Properties predicted by machine learning for possibly hypothetical materials:

ML-HSE predicts that the (10-1) surface of Mg6Te5Se [C2/m] (from the bulk band edges) has an ionization energy of 5.10 eV.
ML-r2SCAN with hybrid band edges gives GaN with an amorphous Lu0.7Zr0.3O1.65 overlayer (remark: a learned potential made the glass; this method failed a lab check) a conduction-band offset (insulator minus the semiconductor) of 1.52 eV.
ML-r2SCAN+rVV10 with HSE06 band edges predicts that CaSnO3(10-14) [R-3] deposited on CaSe(110) [F-43m] has a valence-band offset (film minus the substrate) of -1.91 eV.
ML-r2SCAN, without spin-orbit coupling, averaged at 300 K, over all directions predicts that Cd9Zn2SbSe12 [Cm] has a direction-averaged hole mass of 1.35 mₑ.
ML-r²SCAN gives Ta3Ti on amorphous Al2O3 with 7 O/nm² between them (remark: a learned potential made the glass; this method failed a lab check) an effective work function of 3.97 eV.
ML-r2SCAN+rVV10 with HSE06 band edges gives ZrO2(001) [P42/nmc] with a NiSi2(111) [Fm-3m] overlayer (remark: this method failed a lab check) an n-type Schottky barrier height of 0.94 eV.
ML-r²SCAN gives La4Ge3Si [Pmm2] a plasma frequency of 2.91 eV.
ML-DD-RSH-CAM gives Tm at the Hg position (TmHg) in AgCuHgGeS4 [I-4] (remark: further charges may be stable; 4f levels left out) a donor level (+/0) above E_v of 1.40 eV.
ML-r2SCAN with HSE06 band edges predicts that the RhBi/c-BN(001) contact (remark: this method failed a lab check) has an n-type Schottky barrier height of 3.33 eV.
ML-HSE predicts that NiCoV2Se7 [C2] has an estimated band-gap energy of 0.08 eV.
ML-r²SCAN predicts that SrAg2In [R-3m] has a bulk modulus K of 43.4 GPa.
an ML model of the study of adsorption in HSE06+D4 (starting from r2SCAN's structures) predicts that the (10-10) V5Si3B surface [P63/mcm] has an E_ads of CO (HSE06+D4) of -2.12 eV.
ML-r²SCAN gives Ag2AlSbS4 [P1] (remark: without LO-TO splitting) a highest-frequency Γ mode without LO–TO splitting of 440 cm^-1.
ML-r²SCAN gives Ti4Be4CoN3 [Cmcm] a r2SCAN plasma frequency of 3.08 eV.
ML-r2SCAN+rVV10 predicts that amorphous Al77B23 oxynitride with 36% N (remark: a learned potential made the glass) has an energy of formation from the elements of -2.35 eV atom⁻¹.
ML-r²SCAN gives copper containing dissolved phosphorus at 550 kelvin a ΔG_seg (bulk → GB) of -0.87 eV.